strontium tin lead selenide (Sr<sub>9</sub>Sn<sub>5</sub>Pb<sub>6</sub>Se<sub>20</sub>) (P-31m); ML-r2SCAN+rVV10; vibrational free energy F<sub>vib</sub> at T = 50 K 17.5 meV per atom
CsK<sub>2</sub>FeV<sub>2</sub>O<sub>8</sub> (P-3m1); ML-r2SCAN; basal-plane hole effective mass 3.8 m_0